compound & symmetry & method & width of hyperbolic range [eV] \\
\hline
orthorhombic Zn₁₅Cu₃Ru₂₁Au₂ & Pmmn & ML-r2SCAN & 0.000 \\
tetragonal MnFeGe₄P₄ & I4/m & ML-r2SCAN & 0.000 \\